Estimated by a model fitted to DFT

surrogate r2SCAN+rVV10 predicts that rhombohedral Ba₃Nb₂O₈ (0001) on a scheelite CaWO₄ (001) substrate has a work of separation of 0.48 J/m².
surrogate r2SCAN+rVV10 predicts that TaN (101̄1) (P6̄m2) on a cubic LaPd₃ (111) substrate has a work of separation of 3.15 J/m².
surrogate r2SCAN+rVV10 gives tetragonal CaHI (001) on a cubic NaBr (100) substrate a work of separation of 0.26 J/m².
surrogate r2SCAN+rVV10 predicts that P41212 Ti5Si4(101) on F-43m NdPdBi(100) (remark: this method failed a lab check: work of separation) has a work of separation of 2.28 J/m².
surrogate r2SCAN+rVV10 predicts that I4/mcm Nb5Si3(100) on Pm-3m FeNi3(100) has a work of separation of 4.86 J/m².
surrogate r2SCAN+rVV10 predicts that fcc Au (110) on a body-centered tetragonal In (110) substrate has a work of separation of 2.1 J/m².
surrogate r2SCAN+rVV10 predicts that P213 CoSi(110) on R-3m RbPrSe2(10-14) (remark: this method failed a lab check: work of separation) has a work of separation of 0.9 J/m².
surrogate r2SCAN+rVV10 predicts that fcc Cu (100) on a hexagonal WB₂ (0001) substrate has a work of separation of 4.51 J/m².
surrogate r2SCAN+rVV10 gives hcp Er (101̄0) on a rhombohedral LaAlO₃ (011̄2) substrate (remark: this method failed a lab check: work of separation) a work of separation of 2.13 J/m².
surrogate r2SCAN+rVV10 predicts that trigonal Ti₃O (101̄0) on a cubic FeNi₃ (100) substrate has a work of separation of 4.77 J/m².
surrogate r2SCAN+rVV10 predicts that cubic SrMg (100) on a L12 CuAu₃ (110) substrate has a work of separation of 2.97 J/m².
surrogate r2SCAN+rVV10 predicts that hexagonal YCu₅ (101̄0) on a hexagonal Ni₃N (112̄1) substrate has a work of separation of 3.72 J/m².
surrogate r2SCAN+rVV10 gives NiAl (110) bonded to IrO₂ (101) (remark: this method has passed no lab check, and failed one on pairs that react) a work of separation of 3.43 J/m².
surrogate r2SCAN+rVV10 gives orthorhombic FeSe₂ (010) on a cubic C (100) substrate a work of separation of 1.82 J/m².
surrogate r2SCAN+rVV10 gives monoclinic ZrTe₃ (101̄) on a rhombohedral Th₃N₄ (011̄5) substrate (remark: this method failed a lab check: work of separation) a work of separation of 1.19 J/m².
surrogate r2SCAN+rVV10 gives fcc Au (111) on a cubic NaCl (100) substrate (remark: this method failed a lab check: work of separation) a work of separation of 0.41 J/m².